Rough figures, taken from calculations and perturbed at random

Formula & Case & Method & Binding energy (positive if they attract) (Mg_Hf(-2) + Ta_Hf(0) → Mg_Hf–Ta_Hf(-2)) [eV] \\
\hline
monoclinic HfO2 & Mg on Hf's site next to Ta on Hf's site & approximate HSE06 & -0.25 \\